# Approximate values from a learned model for possibly hypothetical materials (not first-principles results)

ML-r2SCAN run on RhTaAuAl (space group F-43m) finished: permittivity at 633 nm (ε2) = 17
ML-r2SCAN run on ZnCr₄Co₂Ir₃ (space group Cm) finished: permittivity at 633 nm (ε2) = 36
ML-r2SCAN run on La₅Pb₃ (space group P6₃/mcm) finished: permittivity at 633 nm (ε2) = 19
ML-r2SCAN+rVV10 run on Pu₈Ge₃Te₅ (space group R3̄m) finished: permittivity at 633 nm (ε2) = 11
ML-r2SCAN run on InSb₂Se (space group P4/mmm) finished: permittivity at 633 nm (ε2) = 23
ML-r2SCAN run on Ni₈P₂Te (space group C2/m) finished: permittivity at 633 nm (ε2) = 17
ML-r2SCAN run on Sr₃Ir₂Sn (space group Cmmm) finished: permittivity at 633 nm (ε2) = 13
ML-r2SCAN run on Mg2RuAu6 (space group P-3m1) finished: permittivity at 633 nm (ε2) = 22
ML-r2SCAN run on Sn6GaSe4 (space group Amm2) finished: permittivity at 633 nm (ε2) = 25
ML-r2SCAN run on Sc3Pd4Cu (space group R-3m) finished: permittivity at 633 nm (ε2) = 8
ML-r2SCAN+rVV10 run on BaAg₃Bi₂ (space group C2/m) finished: permittivity at 633 nm (ε2) = 19
ML-r2SCAN run on VCuMoO3 (space group C222) finished: permittivity at 633 nm (ε2) = 7
ML-r2SCAN run on CsNiZn₄ (space group P6̄m2) finished: permittivity at 633 nm (ε2) = 13
ML-r2SCAN run on LaY₅Al₃ (space group P6̄2m) finished: permittivity at 633 nm (ε2) = 18
ML-r2SCAN run on HfTaWB₂ (space group P4/mbm) finished: permittivity at 633 nm (ε2) = 22
ML-r2SCAN run on Yb6Mg6AgRh4Au (space group P-62m) finished: permittivity at 633 nm (ε2) = 18
ML-r2SCAN run on Sr₂MgPd₄As₃ (space group P4̄m2) finished: permittivity at 633 nm (ε2) = 11
ML-r2SCAN+rVV10 run on BaPdCuSi₂ (space group I4̄m2) finished: permittivity at 633 nm (ε2) = 10
ML-r2SCAN run on Fe₇Ga (space group Im3̄m) finished: permittivity at 633 nm (ε2) = 19
ML-r2SCAN run on TiMnSi₄ (space group P6/mmm) finished: permittivity at 633 nm (ε2) = 22
ML-r2SCAN run on Sr₃MgGe (space group Cmcm) finished: permittivity at 633 nm (ε2) = 12
ML-r2SCAN+rVV10 run on Y₃Te₂Se (space group I4/mmm) finished: permittivity at 633 nm (ε2) = 4
ML-r2SCAN run on CrAuIn (space group P6̄2m) finished: permittivity at 633 nm (ε2) = 22
ML-r2SCAN run on Mg₅Zr₃Rh₄O (space group Cmcm) finished: permittivity at 633 nm (ε2) = 18